Surrogate-model predictions

Task: estimate the ML-r²SCAN+rVV10 result for orthorhombic FeB(210) on double perovskite Ca3WO6(001) (remark: this method failed a lab check: work of separation).
Answer: work of separation 1.5 J/m²

Task: estimate the ML-r²SCAN+rVV10 result for P42/mnm ZnSb2O6(101) on R-3c GaF3(01-12).
Answer: work of separation 1.58 J/m²

Q: What does ML-r²SCAN+rVV10 give for Fm-3m ScB12(110) on F-43m BN(110) (remark: this method failed a lab check: work of separation)?
A: The work of separation is 2.15 J/m².

Q: What does ML-r²SCAN+rVV10 give for P-4m2 InGaAs2(100) [zincblende (110)] on F-43m ErAuSn(110)?
A: The work of separation is 1.52 J/m².

Q: What does ML-r²SCAN+rVV10 give for rock-salt TmN(100) on cubic Rb2O(100)?
A: The work of separation is 0.33 J/m².

Task: estimate the ML-r²SCAN+rVV10 result for cubic LaPb3(110) on cubic ZnSe(110) (remark: this method failed a lab check: work of separation).
Answer: work of separation 0.74 J/m²

Task: estimate the ML-r²SCAN+rVV10 result for Cmcm SrSn(010) on Pnma Ca2SiO4(100) (remark: this method failed a lab check: work of separation).
Answer: work of separation 0.98 J/m²

Q: What does ML-r²SCAN+rVV10 give for fcc Cu(110) on hexagonal ScB2(0001)?
A: The work of separation is 4.1 J/m².

Q: What does ML-r²SCAN+rVV10 give for orthorhombic Co2Si(101) on cubic LiI(110) (remark: this method failed a lab check: work of separation)?
A: The work of separation is 0.91 J/m².

Task: estimate the ML-r²SCAN+rVV10 result for P63/mmc Dy(10-10) on Pm-3m VTc(110).
Answer: work of separation 3.37 J/m²

Task: estimate the ML-r²SCAN+rVV10 result for CrB-type NiB(111) on NaCl-type HoS(100).
Answer: work of separation 1.92 J/m²

Task: estimate the ML-r²SCAN+rVV10 result for cubic ScSb(100) on tetragonal BaS3(100) (remark: this method failed a lab check: work of separation).
Answer: work of separation 0.7 J/m²

Task: estimate the ML-r²SCAN+rVV10 result for B2 TbMg(110) on tetragonal Mo5Ge3(101).
Answer: work of separation 2.85 J/m²

Task: estimate the ML-r²SCAN+rVV10 result for α-W(110) on orthorhombic GeSe(100) (remark: this method failed a lab check: work of separation).
Answer: work of separation 2.11 J/m²

Q: What does ML-r²SCAN+rVV10 give for cubic LuMg(111) on orthorhombic SrCO3(001) (remark: this method failed a lab check: work of separation)?
A: The work of separation is 1.28 J/m².

Q: What does ML-r²SCAN+rVV10 give for hexagonal Mg(10-10) on orthorhombic Ag3Sn(100)?
A: The work of separation is 1.67 J/m².

Q: What does ML-r²SCAN+rVV10 give for rhombohedral LaAlO3(11-20) on rhombohedral CuInO2(01-12)?
A: The work of separation is 1.24 J/m².

Q: What does ML-r²SCAN+rVV10 give for I41/amd MoB(001) on Fm-3m HoN(100) (remark: this method failed a lab check: work of separation)?
A: The work of separation is 2.03 J/m².

Task: estimate the ML-r²SCAN+rVV10 result for P6/mmm SrPd5(10-10) on Fd-3m LuIr2(100).
Answer: work of separation 4.17 J/m²

Task: estimate the ML-r²SCAN+rVV10 result for P-3m1 TiTe2(0001) on Imm2 Cu2SnTe3(101).
Answer: work of separation 0.39 J/m²

Task: estimate the ML-r²SCAN+rVV10 result for rhombohedral PtTe(0001) on hexagonal NiSb(10-10).
Answer: work of separation 0.58 J/m²

Q: What does ML-r²SCAN+rVV10 give for P4/nmm ZrS(001) on Fd-3m Bi2Ru2O7(110)?
A: The work of separation is 2.12 J/m².

Q: What does ML-r²SCAN+rVV10 give for CuAu(101) on Ti2N(101) (anti-rutile structure) (remark: this method has passed no lab check, and failed one on pairs that react)?
A: The work of separation is 2.79 J/m².

Q: What does ML-r²SCAN+rVV10 give for I4/mmm Y2BiO2(103) on P4/mmm MnIr(110)?
A: The work of separation is 2.17 J/m².

Task: estimate the ML-r²SCAN+rVV10 result for hexagonal WS2(0001) on trigonal CaMg2Sb2(10-11).
Answer: work of separation 0.35 J/m²

Q: What does ML-r²SCAN+rVV10 give for cubic ZnS(111)A on trigonal Ge2Sb2Te5(0001)?
A: The work of separation is 0.26 J/m².

Task: estimate the ML-r²SCAN+rVV10 result for bcc Na(110) on rhombohedral LaCuO2(01-12) (remark: this method failed a lab check: work of separation).
Answer: work of separation 0.54 J/m²

Task: estimate the ML-r²SCAN+rVV10 result for C2/c CaGa4O7(100) on Fm-3m PbTe(100).
Answer: work of separation 1.01 J/m²

Q: What does ML-r²SCAN+rVV10 give for α-W(110) on cubic CdSe(100) (remark: this method failed a lab check: work of separation)?
A: The work of separation is 2.33 J/m².

Task: estimate the ML-r²SCAN+rVV10 result for hexagonal WC(11-20) on orthorhombic CaSO4(010) (remark: this method failed a lab check: work of separation).
Answer: work of separation 0.59 J/m²

Task: estimate the ML-r²SCAN+rVV10 result for tetragonal NbP(001) on orthorhombic RuB2(001).
Answer: work of separation 4.17 J/m²

Q: What does ML-r²SCAN+rVV10 give for scheelite CaWO4(001) on cubic GaP(100)?
A: The work of separation is 0.79 J/m².